Zn4Te3S [P-43m], (110) surface / ML-r2SCAN meta-GGA / surface energy per unit area 0.31 J/m^2